{"formula": "SrZn2GeSi", "sg": "I4mm", "xc": "ML-r²SCAN", "formation enthalpy [eV/atom]": -0.4}
{"formula": "interface between Ru(0001) and B2O3(01−11)", "xc": "ML-r2SCAN+rVV10", "remark": "this method failed a lab check", "work of interfacial separation per unit area [J/m2]": 0.6}
{"formula": "RbBeRhSe3", "sg": "Cmcm", "xc": "ML-r²SCAN", "remark": "without LO-TO splitting", "ω_max(Γ) [cm-1]": 561}
{"formula": "Ce2Cu3Co", "sg": "R-3m", "xc": "ML-r²SCAN", "shear elastic modulus [GPa]": 27}
{"formula": "NiSeO3", "sg": "Pnma", "xc": "ML-r2SCAN+U", "shear elastic modulus [GPa]": 67}
{"formula": "InSb0.0625As0.9375/In0.25Al0.75As0.1875Sb0.8125 interface on GaSb(001)", "xc": "ML-HSE06+SOC", "remark": "this method failed a lab check", "valence band offset (InAs0.9375Sb0.0625 relative to In0.25Al0.75As0.1875Sb0.8125) [eV]": -0.2}
{"formula": "Al0.375Ga0.625N/In0.1875Al0.8125N on AlN(0001)", "xc": "ML-HSE06+SOC", "remark": "this method failed a lab check", "conduction band offset (In0.1875Al0.8125N relative to Al0.375Ga0.625N) [eV]": -0.2}
{"formula": "AlGaSb2(110)–Dy interface", "xc": "ML-r²SCAN", "areal energy density of the interface [J/m2]": -2.2}
{"formula": "Sr2MgGe3", "sg": "Pnma", "case": "(010) slab", "xc": "an ML model of the study of adsorption in HSE06 (starting from r2SCAN's structures)", "DFT-HSE06 adsorption energy of atomic oxygen [eV]": -1.0}
{"formula": "LaPd3(110) on top of Mg2PN3(100)", "xc": "ML-r2SCAN+rVV10", "remark": "this method failed a lab check", "interface separation energy [J/m2]": 1.7}
{"formula": "Ru", "sg": "P63/mmc", "case": "dilute Ge solute", "xc": "ML-r²SCAN", "E_sol relative to the pure solute element [eV]": 0.2}
{"formula": "amorphous 27.4In2O3-30.6TeO2-29.3SiO2-12.7GeO2 (mol%)", "xc": "ML-r²SCAN", "remark": "a learned potential made the glass", "static k value": 12}